According to ML-r²SCAN+U, Ni$_2$Ga$_2$O$_5$ [P222$_1$] has a mean-field transition temperature T$_{MF}$ of 135 K.
According to ML-r²SCAN+U, SrMnP$_2$O$_7$ [P$\bar{1}$] has a mean-field transition temperature T$_{MF}$ of 9.6 K.